Estimates, from a fitted model

The ML-estimated elastic constant C33 of HoNi2Ga2C is 322 GPa.
Input parameters for KSe$_{3}$ [I4/mcm, #140]: ML-estimated elastic constant C33 = 35.7 GPa